| Compound | Space group | System | Functional | Remark | Result |
|---|---|---|---|---|---|
| Cs₂MgMnBr₆ | Fm3̄m | - | ML-HSE06 | - | predicted band gap 4.29 eV |
| CuSiPd₆Pt₈ | I4/mmm | - | ML-r²SCAN | - | plasma frequency 4.87 eV |
| Ti₅Si₄ (001) on a zinc thioaluminate (100) substrate | - | - | ML-r²SCAN+rVV10 | this method failed a lab check | work of separation 2.04 J/m² |
| Fm-3m LiCl(100) on Pnma NiSi(001), fit 3 | - | - | ML-r²SCAN+rVV10 | this method failed a lab check | work of separation 0.46 J/m² |
| a-C-B-Si (10 at.% B and 10 at.% Si, balance C, 1.950 g/cc) | - | - | ML-r²SCAN+rVV10 | a learned potential made the glass | formation energy 0.55 eV/atom |
| ordered Sr₁.₅Ca₁.₅CuSb₂O₉ | P1̄ | - | ML-HSE06 | - | predicted band gap 3.44 eV |
| yttrium diboride in contact with cadmium sulfide (0001) | - | - | ML-r²SCAN with HSE06 band edges | this method failed a lab check | electron barrier -0.25 eV |
| a-In₀.₅₉Sn₀.₂₂Zn₀.₁₄Ge₀.₀₅O₁.₅₆₅ | - | - | ML-r²SCAN+rVV10 | a learned potential made the glass | formation energy -1.75 eV/atom |
| BaCa6Ir | C2/c | neutral Ir vacancy, Ir-rich | ML-r²SCAN | - | defect formation energy 1.31 eV |
| a-SiO₂/(Th,Po)Ox/a-HfO₂ (Th:Po = 75:25 in the interlayer) | - | - | ML-r²SCAN | a learned potential made the glass; this method failed a lab check; the HfO2 is largely crystalline | threshold shift -0.713 V |
| ordered MoSe₀.₅S₁.₅ | P6₃/mmc | point defect Nb_{Mo} | an ML model of the study of a defect (r²SCAN+rVV10, against HSE06's band edges) | further charges may be stable | defect's formation energy in mid-gap, under the growth that favours it -0.27 eV |
| C₁₀H₁₁CoNO₈ | C2/m | - | ML-HSE06 | - | electronic permittivity 2.83 |
| a-SiYAlOxNy (Si:Y:Al = 67:18:15, O:N = 62:38) | - | - | ML-r²SCAN | a learned potential made the glass | formation energy -2.33 eV/atom |
| amorphous Sb14Si16S70 | - | - | ML-HSE06 | a learned potential made the glass | predicted gap without tail states 2.82 eV |
| Fe₃Ti₂Si₄ | P1 | - | ML-r²SCAN, quasi-harmonic to first order | - | mean linear thermal expansion at 300 K by r2SCAN 9.0 10⁻⁶/K |
| crystalline W₃YN₄ on top of amorphous zirconia, with 2 interfacial O atoms per nm² | - | - | ML-r²SCAN | a learned potential made the glass | unrelaxed work of separation 3.70 J/m² |